| Formula | Space group | Theory | Volume-specific absorption cross-section σ_abs/V of a small sphere in H₂O (400–700 nm) [μm²/μm³] |
|---|---|---|---|
| rhombohedral Ge2B | R-3m, #166 | ML-r2SCAN | 7.82 |